Estimates for ideal, clean interfaces

Compound & Method & Remark & W$_{sep}$ [J/m²] \\
\hline
Pm-3m LaMg(110) on Cmcm Ca3VN3(001) & ML-predicted r2SCAN+rVV10 & this method failed a lab check: work of separation & 1.6 \\
tetragonal Mo$_2$B(001) on orthorhombic Bi$_2$TeO$_6$(010) & ML-predicted r2SCAN+rVV10 & this method failed a lab check: work of separation & 3.8 \\